Estimates for ideal, clean interfaces

crystal  theory  remark  result
I4/mmm Pt2Si(101) on I41/amd CaCrO4(110)  estimated r²SCAN+rVV10  this method failed a lab check: work of separation  separation work 0.64 J/m2
R-3m RbTmS2(10-14) on P42/mnm GeO2(100)  estimated r²SCAN+rVV10  -  separation work 0.66 J/m2
P-31m Ta2N(0001) on Fm-3m LiBr(100)  estimated r²SCAN+rVV10  this method failed a lab check: work of separation  separation work 0.67 J/m2
P6/mmm MgB2(10-10) on Pnma NiSi(111)  estimated r²SCAN+rVV10  -  separation work 3.77 J/m2
cubic Laves phase PrPt₂(111)/cubic HoTl(111) interface  estimated r²SCAN+rVV10  -  separation work 3.38 J/m2
hcp Lu(101̄0)/rhombohedral HgIn(112̄0) interface  estimated r²SCAN+rVV10  -  separation work 2.46 J/m2
cubic Co₂MnSi(211)/rhombohedral ScBO₃(101̄4) interface  estimated r²SCAN+rVV10  this method failed a lab check: work of separation  separation work 1.12 J/m2
cubic LaMg₂(110)/MAX-phase Zr₂InN(0001) interface  estimated r²SCAN+rVV10  -  separation work 2.38 J/m2
I-4 Ni3P(110) on Fm-3m YSe(100)  estimated r²SCAN+rVV10  -  separation work 1.98 J/m2
Ga(010) on Sn-ended Zr2SnC(0001) (211 MAX structure)  estimated r²SCAN+rVV10  this method has passed no lab check, and failed one on pairs that react  ideal work of separation (W_sep) 1.85 J/m2
A15 Nb₃Au(100)/orthorhombic GeAsSe(001) interface  estimated r²SCAN+rVV10  this method failed a lab check: work of separation  separation work 2.61 J/m2
Fm-3m NiO(100) on R-3m CuRhO2(01-12)  estimated r²SCAN+rVV10  -  separation work 2.28 J/m2